TiSiC₂ [P3m1, #156], Ti vacancy defect / ML-HSE06 (remark: further charges may be stable) / (0/1-) thermodynamic transition level above the valence band edge: 0.91 eV
Cd3BeTe4 [P-43m], Cu on Be's site / ML-HSE06 (remark: further charges may be stable) / (0/1-) thermodynamic transition level above the valence band edge: 0.32 eV
Li₂TaNbO₆ [R3, #146], H interstitial defect / ML-HSE06 (remark: further charges may be stable) / (0/1-) thermodynamic transition level above the valence band edge: 4.64 eV
SrZnAsF [P4/nmm], Li on Zn's site / ML-r²SCAN with HSE06 band edges (remark: further charges may be stable) / (0/1-) thermodynamic transition level above the valence band edge: 0.04 eV